Estimated by a model fitted to DFT

Q: What does ML-r2SCAN give for Cu on the C site paired with a C vacancy [+1] in SiC (3C)?
A: The migration barrier is 4.87 eV.

Q: What does estimated HSE06 give for a single C atom replacing N immediately neighbouring Mn on the Al sublattice in 2H-AlN?
A: The pair binding energy at total charge -2 is -0.81 eV.